Task: estimate the ML-r²SCAN result for Au12Lu3Pt8W [I-42m].
Answer: plasma frequency 3.17 eV

Q: What does ML-r²SCAN give for Ag3Al3BeTa15 [C2/m]?
A: The plasma frequency is 2.81 eV.

Task: estimate the ML-r²SCAN result for Ba2PdTi2 [C2/m].
Answer: plasma frequency 1.71 eV

Q: What does ML-r²SCAN give for Ga2InSm2 [P4/mbm]?
A: The plasma frequency is 3.27 eV.